Estimates, from a fitted model

# ML-estimated transverse velocity [km/s]
Al2(MnSi)3 4.25
P2_1/c Na3GaSb2 1.78
F2 1.38
Cu0.07Ag0.93InTe2 1.54
As2W3O11 2.29
ZrMoCo 2.50
Mg2.98Sm0.02Sb2 1.97
Ca2Be2P3 4.38
YAsPt 2.29
Ti2CeS 2.85
Imm2 Ni2GeH2O5 3.49
Mn1.071Ag0.02Zn0.009Te0.95O0.05 1.85
Ca21Mn3.68Mg0.32Sb18 2.46